{"formula": "amorphous Al2O3 with an Al3Ag metal gate, interfacial oxygen 4.5 nm⁻²", "xc": "ML-r2SCAN meta-GGA", "remark": "a learned potential made the glass", "unrelaxed work of separation [J/m²]": 2.68}
{"formula": "Fe4O9Se3W2", "sg": "Cm", "xc": "ML-r²SCAN and r²SCAN+rVV10", "electronic permittivity": 7.23}
{"formula": "double perovskite BiO6Sr2Y", "xc": "ML-HSE06 hybrid DFT", "predicted band gap [eV]": 3.82}
{"formula": "LaSc2P3", "sg": "C2/m", "xc": "ML-r2SCAN meta-GGA", "plasma frequency [eV]": 1.81}